Estimates from a network trained on simulations for known or invented materials (not first-principles results).

## a-SiO2 with a crystalline WYN2 overlayer
ML-r2SCAN meta-GGA results
remark: a learned potential made the glass; this method failed a lab check
effective work function: 3.59 eV

## Sr2CaZn2Se5 [#5]
ML-r2SCAN meta-GGA results
electronic permittivity by r2SCAN: 5.64